Predictions of a model fitted to DFT for materials that may not exist (not calculations):

## Be2Mg3Se5 in I-4m2, No. 119
ML-DD-RSH-CAM with spin-orbit coupling results
estimated band gap: 4.1 eV